Estimates, from a fitted model

# ML-estimated band-gap energy [eV]; ML-estimated formation energy [eV per atom]; ML-estimated Debye temperature [kelvin]; ML-estimated atomic volume [Å³]
LiSb3Pb0.97Bi0.03S6 = 1.50 -0.48 206 23.9
Rb2TeF6 = 5.00 -2.57 190 18.12
SiO1.8Pd0.2 = 4.09 -2.82 475 13.83
CaSZnN2 = 2.37 -0.79 401 15.26
Cs3Ta3(BO6)2 = 4.10 -2.83 370 14.27
Li2NiSn3Se8 [Fd-3m, cubic] = 0.74 -0.63 212 23.4
Ba3Tl1.4Bi0.6TeO9 = 2.22 -2.03 334 15.59
Sr2AlSbO6 = 4.39 -2.91 591 11.68
KLaSe4 [P4/nbm, tetragonal] = 1.75 -1.40 207 29.2
Rb0.1K0.9Se = 1.77 -1.10 178 35.4
BeCl4Rb2 = 7.57 -2.12 181 28.6
Li3Ce0.92La0.08Sb2 = 0.68 -0.93 289 22.5
Na0.94Zn0.06Ge1.95Ga0.05N3 = 3.33 -0.39 571 12.38
Fe0.05Mn0.95O = 3.65 -1.97 499 11.11
RbInS8Mo2 = 1.95 -0.70 181 26.7
Na5H2F7 = 10.66 -2.68 412 11.99